{"formula": "AgGaO2(11-23) surface", "sg": "R-3m", "case": "from the bulk band edges", "xc": "ML-HSE06", "ionization energy [eV]": 5.56}